Machine-learning estimates, not calculations

According to ML-predicted r2SCAN, Ti on Zr moving with a neighbouring V_Zr in the -4 charge state in ZrO2 (tetragonal) has a migration energy of 2.92 eV.
At the ML-r2SCAN level, Ge_int in charge state -2 in silicon shows a kinetic barrier to long-range diffusion of 0.74 eV.
According to estimated HSE06, La on Zn moving with a neighbouring V_Zn with charge -1 in zinc-blende ZnSe has a diffusion barrier of 1.89 eV.
At the estimated r2SCAN level, Lu(i)(+3) in diamond shows an activation energy for migration of 2.85 eV.
At the estimated r2SCAN level, interstitial N [+1] in bixbyite Y2O3 shows an activation energy for migration of 1.56 eV.
At the surrogate r2SCAN level, Zr migration by the interstitial mechanism in GaN (space group P63mc) (wurtzite, charge +2) shows a migration barrier of 1.8 eV.
According to ML-predicted HSE06, N(O) diffusing via V(O) in the +3 charge state in ZnO (space group P63mc) (wurtzite) has a migration enthalpy of 1.57 eV.
At the estimated r2SCAN level, the interstitial Sn atom carrying total charge +2 in WSe2 (bulk 2H) shows an energy barrier for diffusion (excluding formation) of 1.55 eV.